# Estimates from a network trained on simulations (not first-principles results)

Within ML-HSE, Sb on Sn's site in SnTe (Pnma) (remark: further charges may be stable) is found to have a (+/0) donor level above the valence band of 0.47 eV. Within ML-r2SCAN with HSE06 band edges, the C(N) defect in SrSi₇N₁₀ (#7) (remark: further charges may be stable) is found to have a (+/0) donor level above the valence band of 1.05 eV. Within ML-r2SCAN+rVV10 with HSE06 band edges, the Sᵢ defect in MgCdZn₂S₄ (#115) (remark: further charges may be stable) is found to have a (+/0) donor level above the valence band of 0.53 eV. Ti on Al's site in AgAlO2 (P63/mmc) was studied in ML-HSE (remark: further charges may be stable), where its (+/0) donor level above the valence band equals 2.24 eV.